Estimates only: a machine-learned model predicted what each named method would give, and no value below is a calculation or measurement. Some random noise has been added.

Evaluating the segregation energy for one C atom in place of a host Si atom at the boundary between Si(001) and a film of TaGe<sub>2</sub> (CrSi2 type) (remark: an idealized interface) with estimated r2SCAN gives -0.3 eV.
We consider diamond cubic Si (Fd3̄m) containing Ag at an interstitial site attached to a vacancy decorated with one N on adjacent substitutional sites, for which the estimated HSE06 neutral-interstitial binding energy is 4.41 eV.
Note on substitutional Mg on the Si site at the plane of contact between NbSi<sub>2</sub> and SiGe(001) (remark: an idealized interface): dopant segregation energy (positive if the dopant prefers the semiconductor interior to every interface site) with estimated r2SCAN is -2.1 eV.
We consider Te substituting for Ge at an interface site in the ZrGe<sub>2</sub> (C49)/Ge(110) stack (remark: an idealized interface), for which the estimated r2SCAN interfacial segregation energy is about -2.26 eV.
As for Rh(111) on O-ended PdCoO<sub>2</sub>(0001) (delafossite type) with an amount of Cl equivalent to 0.43 ML where the two meet (remark: not checked against measurements), the work of separation with estimated r2SCAN comes out at 0.0 J/m².
Estimated HSE06 association energy (energy cost of separating the pair) for neutral defects for a Bᵢ-Oᵢ pair in zinc blende GeSi (long-range-ordered alloy): 1.7 eV.
Estimated r2SCAN predicts the energy of segregation (dopant at the optimal interface site minus dopant in the semiconductor) for one Ni atom in an interstitial position at an interface site in the BeAu/Si(111) stack (remark: an idealized interface) to be -1.20 eV.
With exchange and correlation described by estimated r2SCAN, the segregation energy for Zn at an interstitial site at the plane of contact between WSi<sub>2</sub> and Si(001) (remark: an idealized interface) is -2.4 eV.
The entry for the Al–Na complex (AlSi–NaSi) in zinc-blende Si₀.₅Ge₀.₅ (an ordered alloy) records the estimated HSE06 pairing energy (isolated defects minus complex) for neutral pair from neutral constituents as 0.6 eV.
